Learned estimates of DFT results for possibly hypothetical materials (not calculations).

Within ML-r2SCAN+rVV10, SbTeI [P3m1, No. 156] is found to have an atomic volume of 36.9 Å³ per atom.